Values estimated by a neural network for known or invented materials:

| formula | space group | case | theory | remark | result |
|---|---|---|---|---|---|
| AuSbGa4 | P222 | - | ML-DFT-r2SCAN | - | plasma energy ħω_p 3.93 eV |
| Bi2O3(010) (bismite structure) with a Li(110) overlayer | - | - | ML-r2SCAN+rVV10 | this method failed a lab check | work of separation W_sep 1.89 J/m^2 |
| Cs3RbMg3VF12 | R-3m | - | ML-r2SCAN+U | without LO-TO splitting | highest Γ-point phonon frequency 536 cm^-1 |
| amorphous Si59Sr41 oxide | - | - | an ML model of a learned potential | - | density (d) 3.30 g/cc |
| Sc4TaCo5 | P4/mmm | - | ML-DFT-r2SCAN | - | plasma energy ħω_p 3.37 eV |
| La3Mg9Ag13Sn2 | I4mm | - | ML-DFT-PBEsol | - | modulus of rigidity 25.1 GPa |
| Ta2B on β-Ga2O3(-201) | - | - | ML-r2SCAN with HSE06 band edges | this method failed a lab check | barrier height ΦBn -0.18 eV |
| MoNiPd | Imm2 | - | ML-DFT-r2SCAN | - | plasma energy ħω_p 5.60 eV |
| La4Y12Ni9Pb16Au3 | P4/m | - | ML-DFT-r2SCAN | - | plasma energy ħω_p 2.07 eV |
| RbAcF4 | P4/mmm | Dy on Ac's site | ML-DFT-HSE06 | further charges may be stable; 4f levels left out | ε(+1/0) − Ev 1.74 eV |
| (2 2 1)-oriented ThRu3C surface | Pm-3m | - | ML-DFT-r2SCAN | - | work function Φ 3.82 eV |
| Zn3CdIn6Sn3P14 | P-1 | - | ML-HSE06+D3 | - | estimated bandgap energy 1.03 eV |
| GaAlGe | Pnma | - | ML-DFT-r2SCAN | - | estimated bandgap energy 0.00 eV |
| LaBO3(100)/MgF2(100) heterostructure | - | - | ML-r2SCAN+rVV10 with HSE06 band edges | - | Ev(LaBO3) - Ev(MgF2) 3.10 eV |
| (1 0 1)-oriented CsBa2C6N9 surface | Pnma | - | ML-DFT-r2SCAN | - | ionisation energy 5.63 eV |
| Y8O2(TeO6)(AsO4)2 | P4mm | - | ML-r2SCAN+U | - | effective mass of holes 3.8 m₀ |
| Cr2S2ICl | Pmm2 | - | ML-r2SCAN+rVV10 | - | effective mass of electrons 0.68 m₀ |
| Cs2CdTiMo4O16 | P-1 | - | ML-DFT-r2SCAN | - | bulk modulus B0 25.8 GPa |
| Rb2AgSbI6 | Fm-3m | - | ML-r2SCAN+rVV10 | - | effective mass of electrons 0.213 m₀ |
| ML WSSe (Se side down) on a Rh(100) electrode | - | - | ML-r2SCAN+rVV10 | - | unrelaxed work of adhesion 1.38 J/m^2 |
| Y5Ge2O12 | C2/m | neutral O-site vacancy (V(O)), under oxygen-rich conditions | ML-DFT-r2SCAN | - | ΔEf -0.28 eV |
| aluminum scandium oxynitride glass (Al0.8Sc0.2O1.265N0.156) | - | - | ML-r2SCAN+rVV10 | a learned potential made the glass | Young's modulus of elasticity 156 GPa |
| trigonal La2O3(0001)/CuBSe2(110) heterostructure | - | - | ML-r2SCAN+rVV10 with HSE06 band edges | - | Ev(La2O3) - Ev(CuBSe2) -1.91 eV |
| LiTaO3(11−20) (lithium niobate structure) with a NiAl(110) overlayer | - | - | ML-r2SCAN+rVV10 | this method failed a lab check | work of separation W_sep 1.28 J/m^2 |
| Mo2C(010) on a PrHg(110) substrate | - | - | ML-r2SCAN+rVV10 | this method failed a lab check | work of separation W_sep 3.04 J/m^2 |
| junction between KNbO3 and SrZr0.25Ti0.75O3 (substrate: Ba0.5Ca0.5Sn0.75Ti0.25O3(001)) | - | - | an ML model of a dielectric-dependent hybrid + spin-orbit coupling | this method failed a lab check | Ev(KNbO3) - Ev(SrZr0.25Ti0.75O3) 0.08 eV |
| PdZn on c-BN(001) | - | - | ML-DFT-r2SCAN | - | interface energy per unit area 5.07 J/m^2 |
| Ni3Rh3Pd2 | C2/m | - | ML-DFT-r2SCAN | - | plasma energy ħω_p 5.01 eV |
| ML GeS on a WSi2(110) electrode | - | - | ML-r2SCAN+rVV10 | - | unrelaxed work of adhesion 1.59 J/m^2 |
| (1 1 6)-oriented Ti3Ga4 surface | I4/mmm | - | ML-DFT-r2SCAN | - | surface energy 1.60 J/m^2 |
| Li2Te(111)/MgO2H2(0001) heterostructure | - | - | ML-r2SCAN+rVV10 with HSE06 band edges | - | Ev(Li2Te) - Ev(MgO2H2) 3.04 eV |
| Mg3O2Se | Imm2 | - | ML-DFT-HSE06 | - | optical dielectric constant 3.62 |